Values estimated by a neural network for real and hypothetical materials.

compound & space group & case & theory & remark & result \\
\hline
VErSr$_{2}$O$_{6}$ & R$\bar{3}$m & - & ML-r2SCAN and HSE06 & - & high-frequency dielectric constant 4.40 \\
Fd-3m ZnAl2O4(110) on F-43m InAs(100), fit 3 & - & - & ML-r2SCAN+rVV10 with HSE06 band edges & - & valence band step from InAs to ZnAl$_{2}$O$_{4}$ -3.33 eV \\
Ru$_{3}$GeO$_{8}$ & P2$_{1}$/m & - & ML-r2SCAN+rVV10 & - & predicted VBM–CBM gap 0.07 eV \\
C$_{14}$H$_{9}$CuN$_{6}$S & Ama2 & - & ML-r2SCAN meta-GGA & - & average electron effective mass 3.8 m₀ \\
Pd3Ge4 & I4/mmm & (631) surface & ML-r2SCAN meta-GGA & - & work function Φ 4.58 eV \\
germanium-arsenic-tellurium-selenium glass (20 at.% Ge, 29 at.% As, 27 at.% Te and 24 at.% Se) & - & - & ML-r2SCAN+rVV10 & a learned potential made the glass & Young's modulus 20.4 GPa \\
Fe(110) deposited on HfO$_{2}$($\bar{1}$11) (baddeleyite type) & - & - & ML-r2SCAN+rVV10 with HSE06 band edges & - & φ$_{Bn}$ 1.89 eV \\
Zn$_{2}$Ge$_{3}$O$_{8}$ & P$\bar{3}$ & - & ML-r2SCAN meta-GGA & - & hole mass 3.7 m₀ \\
InP(110)/SrMg$_{2}$N$_{2}$(10$\bar{1}$1) & - & - & ML-r2SCAN+rVV10 with HSE06 band edges & - & valence band step from SrMg$_{2}$N$_{2}$ to InP -0.12 eV \\
HfScTiSi6 & Cmcm & neutral Si vacancy, Si-rich & ML-r2SCAN meta-GGA & - & E$_{f}$ 1.13 eV \\
AlBe deposited on a-HfSiO$_{4}$ & - & - & ML-r2SCAN meta-GGA & a learned potential made the glass & rigid work of separation 1.56 J m⁻² \\
Be$_{4}$As$_{2}$Te & I$\bar{4}$m2 & - & ML-r2SCAN+rVV10 & - & K$_{0}$ 78 GPa \\
Al(110)/LaRh$_{2}$(110) junction, lattice match 2 & - & - & ML-r2SCAN+rVV10 & this method failed a lab check & work of separation 4.11 J m⁻² \\
Ag2AuAsO4 & I-4 & - & ML-r2SCAN meta-GGA & - & formation energy -0.56 eV atom⁻¹ \\
Zn$_{7}$HfP$_{2}$ & I4/mmm & - & ML-r2SCAN meta-GGA & - & plasma energy ħω_p 4.89 eV \\
C$_{8}$H$_{10}$Cl$_{2}$O$_{4}$ & P$\bar{1}$ & - & ML-r2SCAN+rVV10 & - & formation energy -0.40 eV atom⁻¹ \\